Estimates for ideal, clean interfaces

Task: estimate the surrogate r2SCAN+rVV10 result for a film of Fm-3m CoSi2(111) on Pnma Sr2Sn(001) (remark: this method failed a lab check: work of separation).
Answer: separation work 1.63 J/m^2

Q: What does surrogate r2SCAN+rVV10 give for Bi(0001) on Ta2C(0001) (anti-CdI2 type) (remark: this method has passed no lab check, and failed one on pairs that react)?
A: The ideal work of separation (W_sep) is 1.96 J/m^2.